# Learned estimates of DFT results for materials that may not exist

an ML model of a learned potential run on a-As17Sb9Se74 (at.%) finished: specific mass = 4.46 g/cm³
an ML model of a learned potential run on a-As36Sb8S56 (at.%) finished: specific mass = 3.26 g/cm³
an ML model of a learned potential run on a-(SiO2)0.75(Al2O3)0.194(La2O3)0.056 finished: specific mass = 2.75 g/cm³
an ML model of a learned potential run on a-(Ta2O5)0.19(MgO)0.321(SiO2)0.274(TiO2)0.214 finished: specific mass = 4.75 g/cm³
an ML model of a learned potential run on a-Si0.67Sc0.33O1.52N0.21 finished: specific mass = 2.77 g/cm³
an ML model of a learned potential run on a-Si0.51Al0.49O1.28N0.32 finished: specific mass = 2.69 g/cm³
an ML model of a learned potential run on a-Si0.44Al0.43Sc0.13O1.19N0.35 finished: specific mass = 2.86 g/cm³
an ML model of a learned potential run on a-(Al2O3)0.34(SiO2)0.582(Sc2O3)0.078 finished: specific mass = 2.65 g/cm³
an ML model of a learned potential run on amorphous Si50Y45Ti5 oxynitride with 40% N finished: specific mass = 4.06 g/cm³
an ML model of a learned potential run on a-Ga10Sb25Se65 (at.%) finished: specific mass = 5.06 g/cm³
an ML model of a learned potential run on a-(Ta2O5)0.37(La2O3)0.34(Al2O3)0.29 finished: specific mass = 6.09 g/cm³
an ML model of a learned potential run on a-(SrO)0.689(Ta2O5)0.111(GeO2)0.2 finished: specific mass = 5.03 g/cm³
an ML model of a learned potential run on amorphous Sb32Ge15Si11Te42 finished: specific mass = 5.38 g/cm³
an ML model of a learned potential run on a-Ge30Te7S63 (at.%) finished: specific mass = 2.70 g/cm³
an ML model of a learned potential run on amorphous Sb13Ge4Te83 finished: specific mass = 5.93 g/cm³
an ML model of a learned potential run on a-Ga10Si21Te19Se50 (at.%) finished: specific mass = 3.87 g/cm³
an ML model of a learned potential run on amorphous S64Sr19Mg17 oxide finished: specific mass = 3.23 g/cm³
an ML model of a learned potential run on amorphous Si54Al46 oxide finished: specific mass = 2.44 g/cm³
an ML model of a learned potential run on a-GeO2–SrO (82 mol% GeO2, 18 mol% SrO) finished: specific mass = 3.65 g/cm³
an ML model of a learned potential run on a-Te75Ge25 finished: specific mass = 5.33 g/cm³
an ML model of a learned potential run on a-Ga57Ge5As38 (at.%) finished: specific mass = 4.82 g/cm³
an ML model of a learned potential run on a-Ga35Si26As39 (at.%) finished: specific mass = 4.42 g/cm³
an ML model of a learned potential run on a-SiO2–ZrO2 (59 mol% SiO2, 41 mol% ZrO2) finished: specific mass = 3.31 g/cm³
an ML model of a learned potential run on amorphous Ge20Te57Se23 finished: specific mass = 5.00 g/cm³